Estimated by a model fitted to DFT

| Formula | Space group | Case | Functional | Remark | Result |
|---|---|---|---|---|---|
| zinc-blende SiGe | - | Ge self-interstitial neighboring O in an interstitial position, atomically ordered alloy | ML-predicted HSE | shallow levels aren't counted | E(0/2+) - E_VBM 0.51 eV |
| wurtzite aluminium nitride | P6₃mc, #186 | substitutional Mn on the Al site neighboring substitutional S on the N site | surrogate HSE | - | complex binding energy (positive = bound) for Mn_Al× + S_N• → (Mn_Al–S_N)• 0.52 eV |
| diamond cubic elemental silicon | Fd-3m, #227 | substitutional Sb impurity neighboring Mn in an interstitial position | estimated HSE | shallow levels aren't counted | E(0/+) - E_VBM 1.01 eV |
| calcium difluoride | Fm-3m, #225 | substitutional I on the F site neighboring C in an interstitial position | surrogate HSE | - | complex binding energy (positive = bound) for I_F× + Cᵢ• → (I_F–Cᵢ)• 0.76 eV |
| magnesium monoxide | Fm-3m, #225 | substitutional Al on the Mg site neighboring substitutional Re on the Mg site | ML-predicted HSE | - | complex binding energy (positive = bound) for Al_Mg• + Re_Mg× → (Al_Mg–Re_Mg)• 0.1 eV |
| zircon-type hafnium(IV) silicate | - | substitutional C on the Si site neighboring substitutional Sn on the Hf site | ML-HSE | shallow levels aren't counted | E(0/+) - E_VBM 0.88 eV |
| quartz (silicon(IV) oxide) | P3₂21, #154 | substitutional As on the Si site neighboring Na in an interstitial position | ML-HSE | - | complex binding energy (positive = bound) for EF at the CBM 0.82 eV |
| bixbyite indium sesquioxide | Ia-3, #206 | substitutional Re on the In site neighboring F in an interstitial position | ML-HSE | shallow levels aren't counted | E(+/2+) - E_VBM 2.13 eV |
| cubic yttrium(III) oxide | - | substitutional Cl on the O site neighboring F in an interstitial position | ML-predicted HSE | shallow levels aren't counted | E(-/0) - E_VBM 5.32 eV |
| wurtzite GaN | P63mc | Cd on Ga's site next to Sb on Ga's site | ML-predicted HSE | - | complex binding energy (positive = bound) for neutral pair from neutral constituents 3.64 eV |
| germanium | Fd-3m, #227 | Ni hopping between interstitial positions, diamond-cubic, +1 charge state | ML-estimated r²SCAN | - | migration barrier 0.14 eV |
| monoclinic hafnium dioxide | - | substitutional As on the O site neighboring Fe in an interstitial position | ML-estimated HSE | shallow levels aren't counted | E_CBM - E(3+/5+) 4.12 eV |
| zinc-blende ZnS | F-43m, #216 | substitutional Ga on the Zn site neighboring substitutional Mo on the Zn site | ML-estimated HSE | - | complex binding energy (positive = bound) for Ga_Zn• + Mo_Zn′ → (Ga_Zn–Mo_Zn)× 0.54 eV |
| 2H-tungsten(IV) sulfide | - | substitutional La on the W site neighboring substitutional Mo on the W site | ML-predicted HSE | shallow levels aren't counted | E(2-/-) - E_VBM 0.98 eV |
| baddeleyite (zirconium oxide) | - | substitutional K on the Zr site neighboring C in an interstitial position | ML-estimated HSE | - | complex binding energy (positive = bound) for K_Zr′′′ + Cᵢ′ → (K_Zr–Cᵢ)′′′′ -0.01 eV |
| Si2N2O | Cmc21 | Se on N's site next to interstitial Mn | ML-predicted HSE | shallow levels aren't counted | E(+/2+) - E_VBM 2.83 eV |